Estimates for ideal, clean interfaces

When the Ta-terminated TaB2(0001)–Ta(110) interface is calculated with surrogate r2SCAN+rVV10 (remark: this method has passed no lab check, and failed one on pairs that react), the work of separation (WoS) is 5.76 J/m2.
When Im-3m V(111) on Fm-3m Rb2PbCl6(111) is calculated with surrogate r2SCAN+rVV10 (remark: this method failed a lab check: work of separation), the work of interfacial separation is 2.86 J/m2.